Surrogate-model predictions

compound; space group; case; method; remark; result
wurtzite ZnO; -; As replacing an O atom paired with a Ca atom occupying a Zn site; ML-estimated HSE06; shallow levels aren't counted; energy of the 0/-1 transition above the valence band top 1.77 eV
molybdenite (MoS2); P63/mmc; nearest-neighbor pair of Zn replacing a Mo atom and Al substituting for Mo; ML-predicted HSE06; shallow levels aren't counted; -2/-3 level, VBM-referenced 0.86 eV
θ-Al2O3; -; C_Al substitutional defect in the first coordination shell of one Sr atom in place of a host Al atom; estimated HSE06; shallow levels aren't counted; ε(0/-1) − E_V 5.12 eV
ferroelectric orthorhombic HfO2; -; complex of an In_Hf substitution and substitutional strontium on the hafnium sublattice; ML-predicted HSE06; shallow levels aren't counted; ε(0/-1) referenced to the valence band edge 0.85 eV